# Surrogate-model predictions (not simulated directly)

ML-r2SCAN run on cubic Ba4Bi3PbO12 (Im-3m) finished: plasma energy = 2.72 eV
ML-r²SCAN+rVV10 run on melt-quenched amorphous La-doped Ga2O3 (12 cation % La) (remark: a learned potential made the glass) finished: elastic modulus = 107 GPa
ML-r²SCAN+rVV10 run on orthorhombic Y2TeS2 (Immm) finished: r2SCAN-BTE orientationally averaged lattice thermal conductivity at room temperature in the isotopically pure limit = 5.0 W/m·K
ML-r2SCAN run on melt-quenched amorphous S-C-H-O (18 at.% C, 18 at.% H and 3 at.% O, balance S, 1.943 g/cm3) (remark: a learned potential made the glass) finished: zero-frequency dielectric constant = 5.68
ML-r2SCAN run on cubic SrNd2O4 (Fd-3m) finished: me* = 0.50 m_e
ML-HSE06 run on triclinic RbMg4As2P (P-1) finished: optical dielectric constant = 6.41
ML-r²SCAN+rVV10 run on melt-quenched amorphous zinc silicon titanium strontium oxide (Si/(Zn+Si+Ti+Sr) = 0.33, Ti/(Zn+Si+Ti+Sr) = 0.23, Sr/(Zn+Si+Ti+Sr) = 0.1) (remark: a learned potential made the glass) finished: ρ = 3.83 g/cc
ML-r2SCAN run on cubic Fe (elemental iron) (Pm-3n), dilute-limit Mg incorporation finished: solution energy relative to the elemental solute = 1.03 eV